All values below are estimates from a machine-learned model of what the named method would give, not calculations or measurements. Some random noise has been added.

[surrogate r2SCAN] The relaxed adhesion energy (work per area to split the interface, minimized over which surface keeps the impurity) for the interface between Tl(0001) and BaWO4(001) containing 6.3 B atoms per square nanometre (remark: not checked against measurements) is 0.4 J/m^2.
If you need the binding energy for an added Zn atom on top of the layer with the V_Mo defect as its nearest neighbour in ML MoS2 (remark: all defects neutral), surrogate HSE06 gives 4.4 eV.
With surrogate r2SCAN, the relaxed interfacial work of separation for the interface between Sn(100) and Ta2O5(100) containing an amount of Cl equivalent to 1/2 ML (remark: not checked against measurements) is 0.3 J/m^2.
Checked the surrogate HSE06 binding energy (positive if they attract) (between neutral defects) for an interstitial sulfur atom paired with substitutional cadmium (S_i–Cd_Si) in diamond cubic Si (Fd-3m, #227) and got 1.49 eV.
With the surrogate HSE06 functional, the complex binding energy (neutral pair from neutral constituents, positive means attraction) for the Agᵢ-Feᵢ associate in CuAu-I ordered In₀.₅Ga₀.₅As (No. 115, an ordered alloy) works out to about 0.7 eV.
If you need the total binding energy (energy released on assembling the neutral cluster from isolated neutral defects) for the Al2PV complex in diamond cubic elemental silicon, surrogate HSE06 gives about 4.2 eV.
The entry for C_i-Ta_i in zinc-blende SiGe (alloy in an ordered configuration) records the surrogate HSE06 binding energy (neutral defects, positive = bound) as about 1.37 eV.
The surrogate HSE06 prediction for the binding energy (positive if they attract) (between neutral defects) of a vanadium dopant on a Zn site paired with Ta at an interstitial site in IGZO (P2/m, ordered alloy structure) is 0.4 eV.
Within surrogate HSE06, the stepwise interstitial binding energy for one Cr atom in an interstitial position trapped by the Sb4V complex in diamond cubic Si (Fd-3m) (remark: all defects neutral) comes to about 1.4 eV.
For the interfacial segregation energy (energy at the preferred interface site, taking the semiconductor interior as zero) of Cu at an interstitial site at the Ge(001) face beneath a layer of Ga (remark: an idealized interface), surrogate r2SCAN yields -1.66 eV.
In the case of substitutional B on the Hf site neighboring a missing O atom in ordered Hf0.5Zr0.5O2 (Pc, No. 7, ordered alloy phase), the binding energy (energy released on pairing) for neutral pair from neutral constituents from surrogate HSE06 is about 4.2 eV.
Within surrogate r2SCAN+rVV10, the relaxed work of separation (cost per unit area of detaching the film, with the impurity on the more favourable face) for Ru(0001) deposited over N impurities at 1.2e15 cm⁻² on SrO(001) (remark: this method failed a lab check: a work of adhesion's change between two substrates) comes to 0.8 J/m^2.
